Estimated by a model fitted to DFT

{"formula": "NdCd (110) on Cu3TaS4 (100)", "xc": "ML-predicted r2SCAN+rVV10", "remark": "this method failed a lab check: work of separation", "work of separation [J/m²]": 1.6}
{"formula": "Cmcm NbB(010) on Pnnm NiSb2(101)", "xc": "ML-predicted r2SCAN+rVV10", "work of separation [J/m²]": 3}
{"formula": "Nb2Se3 (10-1) on MgAl2O4 (110)", "xc": "ML-predicted r2SCAN+rVV10", "remark": "this method failed a lab check: work of separation", "work of separation [J/m²]": 0.6}
{"formula": "HfGe2 (010) on Zr2Se (100)", "xc": "ML-predicted r2SCAN+rVV10", "work of separation [J/m²]": 2.3}
{"formula": "ScPd3 (111) on Ta2B (211)", "xc": "ML-predicted r2SCAN+rVV10", "work of separation [J/m²]": 4}
{"formula": "Pd (100) on AgScSe2 (10-14)", "xc": "ML-predicted r2SCAN+rVV10", "remark": "this method failed a lab check: work of separation", "work of separation [J/m²]": 2}
{"formula": "LaScO3 (100) on BAs (110)", "xc": "ML-predicted r2SCAN+rVV10", "work of separation [J/m²]": 1.3}
{"formula": "P-6m2 WC(10-10) on Pm-3m LaCd(111)", "xc": "ML-predicted r2SCAN+rVV10", "work of separation [J/m²]": 2.9}
{"formula": "KLaTe2 (0001) on cubic GeTe (111)", "xc": "ML-predicted r2SCAN+rVV10", "work of separation [J/m²]": 0.4}
{"formula": "Ir2Si (001) on Th (100)", "xc": "ML-predicted r2SCAN+rVV10", "work of separation [J/m²]": 4.3}
{"formula": "Pd (100) on Ca2PI (10-14)", "xc": "ML-predicted r2SCAN+rVV10", "remark": "this method failed a lab check: work of separation", "work of separation [J/m²]": 2}
{"formula": "P63/mmc Mg(0001) on P63/mmc BaNiO3(10-10)", "xc": "ML-predicted r2SCAN+rVV10", "remark": "this method failed a lab check: work of separation", "work of separation [J/m²]": 2.3}
{"formula": "Cu (100) on BaSnF6 (10-10)", "xc": "ML-predicted r2SCAN+rVV10", "remark": "this method failed a lab check: work of separation", "work of separation [J/m²]": 0.4}
{"formula": "Ni (111) on AlTi4N3 (0001)", "xc": "ML-predicted r2SCAN+rVV10", "work of separation [J/m²]": 5.5}
{"formula": "Pm-3m MgAg(100) on C2/c BiVO4(010)", "xc": "ML-predicted r2SCAN+rVV10", "remark": "this method failed a lab check: work of separation", "work of separation [J/m²]": 1.7}
{"formula": "P6/mmm ScB2(10-11) on Pnma TiSi(110)", "xc": "ML-predicted r2SCAN+rVV10", "work of separation [J/m²]": 2.6}